Approximate values from a learned model for real and hypothetical materials (not calculations):

ML-r2SCAN+rVV10 predicts that Ag2CdBe3Ga2S8 [P-4] (temperature: 300) has a mean κ_lat at 300 K with no phonon–isotope scattering (r2SCAN phonon BTE) of 3.6 W m-1 K-1.

ML-r2SCAN meta-GGA gives IrCuS2 [P2_1/m] (temperature: 300 K) an isotope-pure lattice thermal conductivity (LTC) of 19.8 W m-1 K-1.